Estimates, from a fitted model

Meanwhile, the ML-estimated Debye θ of In$_{20}$TeIr$_{4}$ is 193 K.

yeah MnAsSe has an ML-estimated bulk modulus of 42.0 GPa

Yes — the room-temperature ML-estimated band gap of In$_{0.67}$Ga$_{1.33}$HgSe$_{4}$ is 1.8 eV.

What's the ML-estimated lattice constant c of P6$_{3}$/mmc Tb$_{4}$Ce? It's 15.4 Å.

Here, Li4ZrPb2O8 has an ML-estimated atomic volume of 12.0 Å³/atom.

The ML-estimated point of fusion of RhCu$_{2}$ at room temperature is 1341 kelvin.

Quick answer: Li3HfZnNi3F15 has a room-temperature ML-estimated highest phonon frequency of 572 cm⁻¹.

We note that SnSiMo has an ML-estimated Debye temperature of 460 kelvin.